Estimates, from a fitted model

For each compound: ML-estimated formation enthalpy [eV/atom]; ML-estimated polycrystalline Young's modulus [GPa]; ML-estimated maximum zone-centre phonon frequency [cm^-1]
BaRb₂: 0.02 3.53 108
Ba₃Br₃Cl₆Sm: -2.75 36.4 229
SmGaO3: -3.09 232 684
Cl₆K₂LaNa: -2.43 23.6 262
NdO₆Y₃: -3.88 168 609
Ca₃F₃N: -3.13 127 470
Zr5Mg3: -0.06 93 272
GaNbHo: -0.47 134 230
F₈IrSc: -2.59 34.0 724
HfAl0.17Cd2.83: -0.13 100 206
Cr₃Pd: 0.03 200 277
Dy₀.₄Sm₀.₆FeO₃: -2.83 212 661
I₃O₁₂Tb: -0.76 67 895
NaSmTe₂ (R-3m, No. 166): -1.51 44.7 154
Li₄Se₄Si: -1.20 38.8 492
Ge₂La₂N₂: -1.15 116 610
B₆CTa₃: -0.57 503 984
RbI2Cl: -1.10 13.2 232
Cu₁₂Te: -0.01 118 244
CeAgSe2: -1.46 63 169
CsF₈NaPdSn₂: -2.48 41.3 560
CeBrO: -3.29 79 407
CeSb₂Zn: -0.79 81 179
Eu₆O₁₉V₄: -3.14 136 831
Ni₃Pd₂ (I4/mmm, No. 139): -0.03 178 268
Ga₁₃H₁₈IO₃₈Si₅: -1.98 107 2589
BiSb: -0.03 46.8 117
AgCl₆K₂La: -2.14 23.7 267
AsBa: -1.21 47.6 205
Ba₁.₈₈W₁.₂Ta₁₃.₈O₃₂: -2.95 182 864
GaBiOF4: -2.48 83 712
Mn₂Se₇ (P2₁/c, No. 14): -0.42 50 257